Neural-network predictions for known or invented materials

We ran ML-DFT-PBEsol on La3Sb2Te [Immm] and found that its electrical resistivity at 300 K is 21.8 μΩ cm.

When TiAl(101)/C40-structured TaSi2(0001) is calculated with ML-r2SCAN+rVV10 (remark: this method failed a lab check), the interfacial work of separation is 4.12 J m⁻².

When a K3BN2(10-2) slab [P21/c] is calculated with ML-r2SCAN+rVV10, the surface energy σ is 0.45 J m⁻².

We ran ML-DFT-HSE06 on Mn3TiO8 [R-3m] and found that its predicted band-gap energy is 3.25 eV.